# A fitted model's guesses for materials that may not exist (not first-principles results)

Q: What does ML-r2SCAN meta-GGA give for Sc$_{3}$Ru$_{2}$PdSi$_{3}$ (space group C2, monoclinic)?
A: The cohesive energy (E$_{coh}$) is 5.72 eV/atom.

Task: estimate the ML-r2SCAN meta-GGA result for Sr$_{2}$PtSi$_{3}$ (space group Fmmm, orthorhombic).
Answer: cohesive energy (E$_{coh}$) 4.68 eV/atom

Q: What does ML-r2SCAN+rVV10 give for B$_{2}$Ni$_{2}$S$_{5}$ (space group P4$_{2}$/m, tetragonal)?
A: The cohesive energy (E$_{coh}$) is 4.64 eV/atom.

Task: estimate the ML-r2SCAN meta-GGA result for LaPr$_{4}$Al$_{3}$SO$_{3}$ (space group P$\bar{3}$m1, trigonal).
Answer: cohesive energy (E$_{coh}$) 5.57 eV/atom

Q: What does ML-r2SCAN meta-GGA give for Y$_{3}$Cu$_{4}$Ni$_{4}$ (space group Immm, orthorhombic)?
A: The cohesive energy (E$_{coh}$) is 4.46 eV/atom.

Q: What does ML-r2SCAN+rVV10 give for La$_{14}$Sc$_{6}$Bi$_{8}$Sb$_{4}$As$_{5}$ (space group P4mm, tetragonal)?
A: The cohesive energy (E$_{coh}$) is 4.84 eV/atom.

Q: What does ML-r2SCAN+rVV10 give for AgCrTe3 (space group P21/m)?
A: The cohesive energy (E$_{coh}$) is 3.09 eV/atom.

Task: estimate the ML-r2SCAN meta-GGA result for CaCu$_{2}$H$_{9}$Pt$_{9}$ (space group P$\bar{3}$1m, trigonal).
Answer: cohesive energy (E$_{coh}$) 4.08 eV/atom

Task: estimate the ML-r2SCAN meta-GGA result for La2Au2InSr3 (space group Cm).
Answer: cohesive energy (E$_{coh}$) 3.43 eV/atom

Q: What does ML-r2SCAN+rVV10 give for CuGdRaSe3 (space group Cmcm)?
A: The cohesive energy (E$_{coh}$) is 4.87 eV/atom.

Task: estimate the ML-r2SCAN meta-GGA result for Hf$_{3}$Si$_{2}$Ni$_{2}$Ge$_{2}$Pt$_{2}$ (space group Pmmm, orthorhombic).
Answer: cohesive energy (E$_{coh}$) 6.04 eV/atom

Task: estimate the ML-r2SCAN meta-GGA result for Y4GeAs (space group C2/m).
Answer: cohesive energy (E$_{coh}$) 4.79 eV/atom

Q: What does ML-r2SCAN meta-GGA give for RuC$_{2}$S$_{2}$Cl$_{2}$ (space group C2/c, monoclinic)?
A: The cohesive energy (E$_{coh}$) is 4.54 eV/atom.

Q: What does ML-r2SCAN meta-GGA give for Al$_{48}$Si$_{11}$O$_{94}$(CO$_{2}$) (space group C2/m, monoclinic)?
A: The cohesive energy (E$_{coh}$) is 6.39 eV/atom.

Task: estimate the ML-r2SCAN+rVV10 result for Bi2CrSbS6 (space group Pmn21).
Answer: cohesive energy (E$_{coh}$) 3.51 eV/atom

Q: What does ML-r2SCAN meta-GGA give for Li$_{2}$Pb$_{9}$BiNi$_{4}$Si$_{8}$O$_{32}$ (space group P1, triclinic)?
A: The cohesive energy (E$_{coh}$) is 5.21 eV/atom.

Task: estimate the ML-r2SCAN meta-GGA result for PdAgSi (space group Cmcm, orthorhombic).
Answer: cohesive energy (E$_{coh}$) 4.10 eV/atom

Q: What does ML-r2SCAN meta-GGA give for Mg$_{2}$SnSe$_{4}$ (space group P4$_{1}$22, tetragonal)?
A: The cohesive energy (E$_{coh}$) is 3.43 eV/atom.

Task: estimate the ML-r2SCAN meta-GGA result for Co$_{5}$Si (space group C2/m, monoclinic).
Answer: cohesive energy (E$_{coh}$) 4.82 eV/atom

Task: estimate the ML-r2SCAN meta-GGA result for ScAuGe (space group I4/mmm, tetragonal).
Answer: cohesive energy (E$_{coh}$) 4.46 eV/atom

Q: What does ML-r2SCAN+rVV10 give for NaTlZn$_{2}$Te$_{4}$ (space group I$\bar{4}$2m, tetragonal)?
A: The cohesive energy (E$_{coh}$) is 2.54 eV/atom.

Q: What does ML-r2SCAN meta-GGA give for CsHgF3 (space group Pnma)?
A: The cohesive energy (E$_{coh}$) is 2.96 eV/atom.

Q: What does ML-r2SCAN+rVV10 give for Hf$_{6}$AuS$_{8}$F$_{3}$ (space group Pm, monoclinic)?
A: The cohesive energy (E$_{coh}$) is 6.08 eV/atom.

Task: estimate the ML-r2SCAN meta-GGA result for Pd2SnO3 (space group Imm2).
Answer: cohesive energy (E$_{coh}$) 4.21 eV/atom